Rough figures, taken from calculations and perturbed at random.

Entry for Ga substituting for Ge or Si at the interface between Si0.5Ge0.5 and the Ge(001) substrate (incorporated dose: 0.78x10^14 at/cm2) (remark: the alloy is an ordered stand-in): approximate DFT-r2SCAN segregation energy (from the interior of Ge) = about 0.0 eV.
The approximate DFT-r2SCAN value of the vacancy formation energy for migration of the Cu_Ti–V_Ti pair in hcp titanium (P6_3/mmc) is about 2.30 eV.
The predicted segregation energy (from the interior of Si) for Na_i at the Ge/Si(111) heterointerface (incorporated dose: 1.95x10^14 at/cm2), using approximate DFT-HSE06, is about -0.22 eV.
The table lists the approximate r2SCAN+rVV10 with HSE06 band edges hole barrier for tetragonal ZrAl3(001) on top of cubic CaSe(100) (remark: this method failed a lab check: a barrier's change between two metals on one substrate) as about 2.01 eV.
If approximate DFT-r2SCAN is used for the germanium–titanium complex (Ge_Al–Ti_Al) in AlN (aluminum nitride), the resulting lowest energy found relative to the nearest pair (charge +2, 4.37 Å apart) is about -0.02 eV.
Applied to the lanthanum–nitrogen complex (La_Hf–N_O) in zircon-type hafnium orthosilicate (remark: La_Hf–N_O(+1) has rearranged away from the named sites; the host may rearrange around La_Hf–N_O(+1)), approximate DFT-r2SCAN gives the metastable transition level above valence band (+2/+1) as 0.64 eV.
For the electron barrier from the first layer into the second for the GaAs/HgZnS (50% Hg) heterojunction on GaAs(110) (remark: this method failed a lab check: barrier for electrons), the approximate HSE06 with spin–orbit coupling value is about -0.67 eV.
The approximate DFT-r2SCAN data give the segregation energy (from the interior of In0.5Ga0.5As) for Ge replacing Al, Ga or In at the interface of In0.5Al0.5As grown on (001) In0.5Ga0.5As (incorporated dose: 0.72x10^14 at/cm2) as about -0.01 eV.
The approximate r2SCAN+rVV10 with HSE06 band edges functional places the electron barrier for Bi(0001) on LiCl(110) (rock salt structure) at about 4.00 eV.
Approximate HSE06 with spin–orbit coupling electron barrier from the first layer into the second for the SiGe (34.375% Ge)/Si heterojunction on Si(001): about -0.13 eV.
With the approximate DFT-r2SCAN functional, the partition energy (inside In0.5Ga0.5As less inside InP) for the Sc-on-Ga or Sc-on-In substitutional defect at the interface of In0.5Ga0.5As on (001) InP (incorporated dose: 1.43x10^14 at/cm2) works out to about 0.2 eV.
Here the conduction offset (film less substrate) for rhombohedral CuInO2(11-20) on a cubic GaAs(110) substrate is given by approximate r2SCAN+rVV10 with HSE06 band edges as about 0.0 eV.
With the approximate DFT-r2SCAN functional, the lowest energy found relative to the nearest pair (charge +1, 3.73 Å apart) for the arsenic–germanium complex (As_N–Ge_Ga) in GaN (gallium(III) nitride) works out to about 0.28 eV.
For the binding energy (positive if they attract) (between neutral defects) of the phosphorus–vacancy complex (P_Si–V_C) in 3C-silicon carbide, approximate DFT-HSE06 yields 0.55 eV.
